Estimates for ideal, clean interfaces

K(110)–Y$_2$SiO$_5$(001) interface
functional: estimated r2SCAN+rVV10
remark: this method failed a lab check: a work of adhesion's change between two substrates
W$_{sep}$: 0.65 J/m2

rhombohedral Y$_2$C(10$\bar{1}$4)/orthorhombic La$_3$TaO$_7$(001)
functional: estimated r2SCAN+rVV10
remark: this method failed a lab check: work of separation
W$_{sep}$: 2.13 J/m2

cubic HoHg(111)/cubic TiIr$_3$(111)
functional: estimated r2SCAN+rVV10
W$_{sep}$: 3.55 J/m2

tetragonal In(001)/cubic HfMo$_2$(100)
functional: estimated r2SCAN+rVV10
W$_{sep}$: 3.13 J/m2

rhombohedral Pt$_2$Te$_3$(0001)/rhombohedral PtCoO$_2$(01$\bar{1}$2)
functional: estimated r2SCAN+rVV10
W$_{sep}$: 0.81 J/m2

Fm-3m Pd(100) on P21/c LaVO4(010)
functional: estimated r2SCAN+rVV10
remark: this method failed a lab check: work of separation
W$_{sep}$: 0.86 J/m2

tetragonal KGa$_3$(112)/tetragonal RbN$_3$(001)
functional: estimated r2SCAN+rVV10
W$_{sep}$: 0.44 J/m2

tetragonal RuO$_2$(100)/tetragonal TiAl$_3$(112)
functional: estimated r2SCAN+rVV10
W$_{sep}$: 4.43 J/m2

Be(0001)–SrO(110) interface
functional: estimated r2SCAN+rVV10
remark: this method failed a lab check: a work of adhesion's change between two substrates
W$_{sep}$: 1.65 J/m2

cubic YPt$_2$(111)/cubic KBr(110)
functional: estimated r2SCAN+rVV10
remark: this method failed a lab check: work of separation
W$_{sep}$: 0.64 J/m2

I4/mmm Ca4Sb2O(001) on Fm-3m RbBr(100)
functional: estimated r2SCAN+rVV10
W$_{sep}$: 0.57 J/m2

tetragonal Mo$_5$Si$_3$(110)/cubic CuS$_2$(110)
functional: estimated r2SCAN+rVV10
W$_{sep}$: 3.44 J/m2

P63/mmc Cd(10-10) on I-42d CuInTe2(103)
functional: estimated r2SCAN+rVV10
remark: this method failed a lab check: work of separation
W$_{sep}$: 0.93 J/m2

Pm-3m YMg(100) on Fm-3m HoN(100)
functional: estimated r2SCAN+rVV10
remark: this method failed a lab check: work of separation
W$_{sep}$: 1.99 J/m2

cubic HoRh(111)/hexagonal Cd(10$\bar{1}$1)
functional: estimated r2SCAN+rVV10
W$_{sep}$: 2.58 J/m2

cubic Cu(100)/cubic CdF$_2$(111)
functional: estimated r2SCAN+rVV10
remark: this method failed a lab check: work of separation
W$_{sep}$: 0.83 J/m2

cubic YPd$_3$(100)/cubic ZrC(100)
functional: estimated r2SCAN+rVV10
W$_{sep}$: 2.8 J/m2

Ca(001) on YAlO3(001) (orthorhombic perovskite structure)
functional: estimated r2SCAN+rVV10
remark: this method failed a lab check: a work of adhesion's change between two substrates
W$_{sep}$: 1.18 J/m2

cubic TiW(111) [bcc (111)]/cubic CoGa(110)
functional: estimated r2SCAN+rVV10
W$_{sep}$: 3.78 J/m2

tetragonal Ta$_2$Si(112)/hexagonal Pm(0001)
functional: estimated r2SCAN+rVV10
W$_{sep}$: 3.13 J/m2

tetragonal BaTiO$_3$(100)/tetragonal MgSb$_2$O$_6$(100)
functional: estimated r2SCAN+rVV10
W$_{sep}$: 0.82 J/m2

Fm-3m TiN(100) on Pm-3m ScAl3(111)
functional: estimated r2SCAN+rVV10
W$_{sep}$: 1.59 J/m2

trigonal CaMg$_2$As$_2$(0001)/trigonal Sm$_2$O$_2$S(0001)
functional: estimated r2SCAN+rVV10
W$_{sep}$: 0.91 J/m2

cubic NbRh$_3$(100)/hexagonal Tm(10$\bar{1}$0)
functional: estimated r2SCAN+rVV10
W$_{sep}$: 4.46 J/m2

trigonal Ta$_2$C(01$\bar{1}$1)/orthorhombic BaGeO$_3$(001)
functional: estimated r2SCAN+rVV10
remark: this method failed a lab check: work of separation
W$_{sep}$: 1.26 J/m2

cubic ScRh$_3$(111)/cubic YPt$_2$(111)
functional: estimated r2SCAN+rVV10
W$_{sep}$: 3.93 J/m2

hexagonal CoSn(20$\bar{2}$1)/orthorhombic Ta$_5$B$_6$(010)
functional: estimated r2SCAN+rVV10
W$_{sep}$: 4.03 J/m2

orthorhombic TiGe$_2$(111)/cubic TiN(100)
functional: estimated r2SCAN+rVV10
W$_{sep}$: 1.08 J/m2

cubic TbZn(110)/tetragonal Hf$_5$Te$_4$(110)
functional: estimated r2SCAN+rVV10
W$_{sep}$: 1.59 J/m2

Pnnm FeSe2(101) on I41/amd TaBO4(110)
functional: estimated r2SCAN+rVV10
W$_{sep}$: 0.29 J/m2

Pnma Ni2Si(100) on P-62m TaN(10-10)
functional: estimated r2SCAN+rVV10
W$_{sep}$: 3.91 J/m2

V(110)–TiAl-terminated Ti$_3$AlC(001) interface
functional: estimated r2SCAN+rVV10
remark: this method has passed no lab check, and failed one on pairs that react
W$_{sep}$: 3.87 J/m2